formula & symmetry & system & method & remark & result \\
\hline
tetragonal NbP (103) on an orthorhombic GeS (100) substrate & - & - & ML-r2SCAN+rVV10 with HSE06 band edges & this method failed a lab check & p-type Schottky barrier height 0.62 eV \\
Mg4FePd3 & I4/mmm & - & ML-DFT (r2SCAN) & - & Curie-Weiss temperature θ$_{CW}$ 74 K \\
Bi₆Tl₉RbK₂I₁₈ & #1 & - & ML-r2SCAN + SOC & - & spin splitting Δ$_{CB}$ 60.1 meV \\
InPO$_4$ (indium phosphate) & No. 63 & Nd on the In site & ML-r2SCAN with HSE06 band edges & further charges may be stable; 4f levels left out & (+1/0) donor level below the conduction band 3.90 eV \\